Machine-learning estimates, not calculations

With estimated r²SCAN+rVV10, we obtain for a film of orthorhombic TaIrTe4(001) on orthorhombic Cu2MgSiS4(010) (remark: this method failed a lab check: work of separation) an ideal work of separation (W_sep) of 0.4 J/m^2.

Calculations on a film of cubic PtAs2(110) on cubic ScNiBi(110) with estimated r²SCAN+rVV10 yield an ideal work of separation (W_sep) of 2.2 J/m^2.

With estimated r²SCAN+rVV10, we obtain for a film of cubic Mo(100) on cubic Rh(110) an ideal work of separation (W_sep) of 5.3 J/m^2.

With estimated r²SCAN+rVV10, we obtain for a film of tetragonal Ta2Ni(211) on tetragonal BaHCl(001) (remark: this method failed a lab check: work of separation) an ideal work of separation (W_sep) of 0.8 J/m^2.

With estimated r²SCAN+rVV10, we obtain for a film of rhombohedral PtCoO2(0001) on hexagonal Zr5Al3C(0001) an ideal work of separation (W_sep) of 6.2 J/m^2.

With estimated r²SCAN+rVV10, we obtain for C2/m Ni3Sn4(100) on I41md TaAs(103) an ideal work of separation (W_sep) of 2.2 J/m^2.

Calculations on P42/mnm NiF2(110) on Fm-3m Li3Sb(110) with estimated r²SCAN+rVV10 yield an ideal work of separation (W_sep) of 1.3 J/m^2.

Calculations on a film of cubic Ir(100) on orthorhombic HfSi2(021) with estimated r²SCAN+rVV10 yield an ideal work of separation (W_sep) of 5.2 J/m^2.

With estimated r²SCAN+rVV10, we obtain for C2/m Ni3Sn4(001) on Fm-3m Yb(110) an ideal work of separation (W_sep) of 2 J/m^2.

With estimated r²SCAN+rVV10, we obtain for a film of hexagonal PtSb(10-10) on hexagonal YB2(11-20) an ideal work of separation (W_sep) of 2 J/m^2.

Calculations on a film of tetragonal Nb5Se4(110) on tetragonal ZrSiSe(001) with estimated r²SCAN+rVV10 yield an ideal work of separation (W_sep) of 0.7 J/m^2.

With estimated r²SCAN+rVV10, we obtain for Pm-3m SrHg(100) on Pm-3m YB6(110) an ideal work of separation (W_sep) of 2.6 J/m^2.